Machine-learning estimates, not calculations

{"formula": "Pnma ZrPtGe(101) on Pm-3m BaMoO3(100)", "xc": "ML-estimated r2SCAN+rVV10", "work of separation [J/m²]": 2.2}
{"formula": "Fm-3m YB12(110) on Pm-3m NdCd(110)", "xc": "ML-estimated r2SCAN+rVV10", "work of separation [J/m²]": 3.24}
{"formula": "tetragonal Zr5Te4(100) grown on cubic PaN(100)", "xc": "ML-estimated r2SCAN+rVV10", "work of separation [J/m²]": 0.91}
{"formula": "hexagonal WB2(0001) grown on rhombohedral KPrTe2(10-14)", "xc": "ML-estimated r2SCAN+rVV10", "remark": "this method failed a lab check: work of separation", "work of separation [J/m²]": 1.68}
{"formula": "monoclinic TaSb2(20-1) grown on cubic Co2MnGe(100)", "xc": "ML-estimated r2SCAN+rVV10", "work of separation [J/m²]": 2.87}
{"formula": "P63/mmc Hf3Al3C5(0001) on I4/mmm Gd2BiO2(101)", "xc": "ML-estimated r2SCAN+rVV10", "work of separation [J/m²]": 1.97}
{"formula": "P4/mmm CoPt(100) on Pnma CaTiO3(001)", "xc": "ML-estimated r2SCAN+rVV10", "remark": "this method failed a lab check: work of separation", "work of separation [J/m²]": 1.65}
{"formula": "Pm-3m ScPd3(111) on P-6m2 WC(11-20)", "xc": "ML-estimated r2SCAN+rVV10", "work of separation [J/m²]": 4.16}
{"formula": "cubic FeCo(110) grown on orthorhombic TaIrTe4(001)", "xc": "ML-estimated r2SCAN+rVV10", "work of separation [J/m²]": 1.44}
{"formula": "tetragonal Hf3Ge2(110) grown on orthorhombic GdAlO3(100)", "xc": "ML-estimated r2SCAN+rVV10", "remark": "this method failed a lab check: work of separation", "work of separation [J/m²]": 2.66}
{"formula": "orthorhombic Cu3Sn(001) grown on trigonal Sb2Te(0001)", "xc": "ML-estimated r2SCAN+rVV10", "work of separation [J/m²]": 0.68}
{"formula": "Li(110)/PdSi(011) interface", "xc": "ML-estimated r2SCAN+rVV10", "remark": "this method has passed no lab check, and failed one on pairs that react", "work of separation [J/m²]": 2.32}
{"formula": "tetragonal TiAl(001) grown on cubic BaO(100)", "xc": "ML-estimated r2SCAN+rVV10", "remark": "this method failed a lab check: work of separation", "work of separation [J/m²]": 1.79}
{"formula": "cubic MgCu2(111) grown on tetragonal ZnSnAs2(110)", "xc": "ML-estimated r2SCAN+rVV10", "remark": "this method failed a lab check: work of separation", "work of separation [J/m²]": 1.68}
{"formula": "tetragonal WSi2(110) grown on cubic LuIr2(100)", "xc": "ML-estimated r2SCAN+rVV10", "work of separation [J/m²]": 3.91}
{"formula": "orthorhombic InOF(011) grown on cubic GeTe(111)", "xc": "ML-estimated r2SCAN+rVV10", "work of separation [J/m²]": 0.61}
{"formula": "cubic LaB6(111) grown on orthorhombic BaZnOS(110)", "xc": "ML-estimated r2SCAN+rVV10", "remark": "this method failed a lab check: work of separation", "work of separation [J/m²]": 1.23}
{"formula": "P6222 NbGe2(10-10) on I4/mmm NbPd3(001)", "xc": "ML-estimated r2SCAN+rVV10", "work of separation [J/m²]": 3.69}
{"formula": "P4/nmm NdOBr(001) on F-43m ZnSe(110)", "xc": "ML-estimated r2SCAN+rVV10", "work of separation [J/m²]": 0.21}
{"formula": "cubic Mo(111) grown on monoclinic Ni3Sn4(20-1)", "xc": "ML-estimated r2SCAN+rVV10", "work of separation [J/m²]": 3.36}
{"formula": "rhombohedral PtCoO2(01-12) grown on cubic CoSi2(110)", "xc": "ML-estimated r2SCAN+rVV10", "work of separation [J/m²]": 2.72}
{"formula": "cubic Li2O(111) grown on cubic KI(100)", "xc": "ML-estimated r2SCAN+rVV10", "work of separation [J/m²]": 0.22}
{"formula": "rhombohedral RbHoSe2(0001) grown on cubic Na2Se(111)", "xc": "ML-estimated r2SCAN+rVV10", "work of separation [J/m²]": 0.5}
{"formula": "Pm-3m ZrRh3(100) on R-3m Ti5Al2C3(0001)", "xc": "ML-estimated r2SCAN+rVV10", "work of separation [J/m²]": 5.76}
{"formula": "tetragonal NbRu(111) grown on tetragonal La2BiO2(103)", "xc": "ML-estimated r2SCAN+rVV10", "work of separation [J/m²]": 2.22}
{"formula": "Rh(001)/CaSnO3(001) interface", "xc": "ML-estimated r2SCAN+rVV10", "remark": "this method failed a lab check: a work of adhesion's change between two substrates", "work of separation [J/m²]": 2.29}
{"formula": "R-3m B13C2(0001) on Fm-3m ThP(100)", "xc": "ML-estimated r2SCAN+rVV10", "work of separation [J/m²]": 2.31}
{"formula": "monoclinic Pt5Se4(001) grown on cubic TmMg(110)", "xc": "ML-estimated r2SCAN+rVV10", "work of separation [J/m²]": 3.16}
{"formula": "cubic ScAl3(100) grown on tetragonal AlInAs2(001) [zincblende (100)]", "xc": "ML-estimated r2SCAN+rVV10", "remark": "this method failed a lab check: work of separation", "work of separation [J/m²]": 1.58}
{"formula": "hexagonal Ru7B3(10-10) grown on monoclinic HgCdO2(11-1)", "xc": "ML-estimated r2SCAN+rVV10", "remark": "this method failed a lab check: work of separation", "work of separation [J/m²]": 1.88}
{"formula": "V(110)/ZrO2-terminated BaZrO3(001) interface", "xc": "ML-estimated r2SCAN+rVV10", "remark": "this method failed a lab check: a work of adhesion's change between two substrates", "work of separation [J/m²]": 1.95}
{"formula": "hexagonal V2AlC(0001) grown on cubic CsCl(100)", "xc": "ML-estimated r2SCAN+rVV10", "remark": "this method failed a lab check: work of separation", "work of separation [J/m²]": 0.93}